Estimates, from a fitted model

# ML-estimated thermal conductivity k [W m⁻¹ K⁻¹]; ML-estimated Debye characteristic temperature [K]; ML-estimated volume per atom [Å³]; ML-estimated incompressibility [GPa]
AgGe3SbSe5: 0.76 194 25.0 34.9
BrFeP: 4.72 370 17.49 66
TeS: 1.91 166 27.7 17.0
Li4Sr0.18Ba2.82As4: 1.82 280 24.3 39.3
Ce0.87La0.13B6: 42.4 683 10.22 173
Cs5InGe2: 0.412 107 45.0 12.9
MgSnSb2: 4.02 218 33.6 43.9
Ca2PtO4: 4.23 406 12.36 138
Cd0.97Hg0.03S: 7.2 213 25.1 60
HoNbS4: 1.70 286 21.3 78
KAg2I3: 0.187 102 36.0 13.1
cubic LaSbRu (F-43m): 5.2 230 24.0 97
CuSiTe2: 4.22 212 26.6 45.9
orthorhombic BiAsSe3 (Pnma): 0.60 175 26.1 35.2
Mg(InTe2)2: 1.36 167 34.4 26.2
HfVAs: 9.1 364 16.26 155
Cd4Se10Zr3: 1.04 200 25.4 46.8
BeAl1.94Cr0.06O4: 22.5 1021 8.27 236
Hg0.03Zn0.97Se: 6.2 267 22.8 63
Ba5Zn2P6: 1.22 260 28.0 44.4
Sm9Dy4Fe3S24: 0.97 284 21.2 78
monoclinic Al2ZnSi2O8 (C2/c): 3.78 566 12.61 107
CuPt2.4Rh0.6: 48.3 292 14.10 241
AgScTe2: 1.00 184 26.8 46.8